Surrogate-model predictions

Q: What does estimated r2SCAN+rVV10 give for the Bi2Se3(0001)/Ag2BaS2(0001) interface?
A: The work of separation is 0.55 J/m².

Task: estimate the estimated r2SCAN+rVV10 result for P-6m2 ZrTe(10-10) on Pnma Co2Si(001).
Answer: work of separation 1.49 J/m²

Q: What does estimated r2SCAN+rVV10 give for the TaIr3(100)/TiSi(110) interface?
A: The work of separation is 4.66 J/m².

Task: estimate the estimated r2SCAN+rVV10 result for Pmmn Ag3Sn(100) on Fddd TiSi2(111).
Answer: work of separation 1.38 J/m²

Q: What does estimated r2SCAN+rVV10 give for P-6m2 WN(10-10) on Fd-3m Mg2GeO4(110) (remark: this method failed a lab check: work of separation)?
A: The work of separation is 1.19 J/m².

Q: What does estimated r2SCAN+rVV10 give for P4/mmm NbRu(101) on P-31m CaSb2O6(10-11) (remark: this method failed a lab check: work of separation)?
A: The work of separation is 3.24 J/m².

Task: estimate the estimated r2SCAN+rVV10 result for Li(110)/SrF2(110) (remark: this method failed a lab check: a work of adhesion's change between two substrates).
Answer: work of separation 0.66 J/m²

Task: estimate the estimated r2SCAN+rVV10 result for the Fe4N(100)/CaMoO4(101) interface (remark: this method failed a lab check: work of separation).
Answer: work of separation 1.2 J/m²

Task: estimate the estimated r2SCAN+rVV10 result for P213 RhSi(100) on P63/mmc Be(0001).
Answer: work of separation 2.59 J/m²

Task: estimate the estimated r2SCAN+rVV10 result for the PbZrO3(100)/NaYS2(10-14) interface.
Answer: work of separation 0.76 J/m²

Task: estimate the estimated r2SCAN+rVV10 result for the NbP(001)/MoSi2(110) interface.
Answer: work of separation 4.63 J/m²

Task: estimate the estimated r2SCAN+rVV10 result for Fe(110)/Ta2O5(111) (remark: this method failed a lab check: a work of adhesion's change between two substrates).
Answer: work of separation 1.55 J/m²

Task: estimate the estimated r2SCAN+rVV10 result for Pd(001)/Sn-terminated CaSnO3(010) (remark: this method failed a lab check: a work of adhesion's change between two substrates).
Answer: work of separation 1.96 J/m²

Q: What does estimated r2SCAN+rVV10 give for Pnma Co2Si(100) on Fd-3m TiW(100) [bcc (100)]?
A: The work of separation is 5.96 J/m².

Q: What does estimated r2SCAN+rVV10 give for the InGaP2(112) [zincblende (110)]/KYS2(10-14) interface?
A: The work of separation is 0.6 J/m².

Task: estimate the estimated r2SCAN+rVV10 result for the NiTe2(0001)/Sn(100) interface.
Answer: work of separation 0.68 J/m²

Q: What does estimated r2SCAN+rVV10 give for Fm-3m MgSe(100) on P4/nmm BaZrN2(001)?
A: The work of separation is 0.62 J/m².

Q: What does estimated r2SCAN+rVV10 give for the Ti2C(111)/Ti2GaN(0001) interface?
A: The work of separation is 5.76 J/m².

Task: estimate the estimated r2SCAN+rVV10 result for Pm-3m SrMg(111) on Pm-3m TiRu(100).
Answer: work of separation 3.09 J/m²

Task: estimate the estimated r2SCAN+rVV10 result for Fm-3m YSe(100) on P4/mmm TiAl(001).
Answer: work of separation 2.47 J/m²

Q: What does estimated r2SCAN+rVV10 give for the Ru7B3(0001)/PtSe2(0001) interface?
A: The work of separation is 2.19 J/m².

Task: estimate the estimated r2SCAN+rVV10 result for the cubic TaN(100)/RbTbS2(10-14) interface (remark: this method failed a lab check: work of separation).
Answer: work of separation 0.96 J/m²

Task: estimate the estimated r2SCAN+rVV10 result for the AgCuS(010)/Si3Ge(110) [diamond structure (100)] interface.
Answer: work of separation 1.77 J/m²

Q: What does estimated r2SCAN+rVV10 give for the ThNi2(0001)/PdSi(011) interface?
A: The work of separation is 3.67 J/m².

Task: estimate the estimated r2SCAN+rVV10 result for P-3m1 Ti2O(01-11) on P63mc AlN(10-10) (remark: this method failed a lab check: work of separation).
Answer: work of separation 2.5 J/m²

Q: What does estimated r2SCAN+rVV10 give for the SrMg(100)/Ta2C(01-11) interface?
A: The work of separation is 2.15 J/m².

Task: estimate the estimated r2SCAN+rVV10 result for the NbGa3(101)/ScSe(100) interface.
Answer: work of separation 1.45 J/m²

Q: What does estimated r2SCAN+rVV10 give for Pm-3m ScPt3(111) on P4mm BaTiO3(110) (remark: this method failed a lab check: work of separation)?
A: The work of separation is 1.54 J/m².

Q: What does estimated r2SCAN+rVV10 give for the TiIr3(111)/tetragonal MoO2(100) interface?
A: The work of separation is 2.72 J/m².

Q: What does estimated r2SCAN+rVV10 give for Fm-3m LaSb(100) on P42/n Nb3Si(100)?
A: The work of separation is 1.92 J/m².

Q: What does estimated r2SCAN+rVV10 give for the TaN(10-10) [P-6m2]/TiAl(101) interface?
A: The work of separation is 3.08 J/m².

Task: estimate the estimated r2SCAN+rVV10 result for the tetragonal BaTiO3(110)/Sb2Se3(100) interface.
Answer: work of separation 0.46 J/m²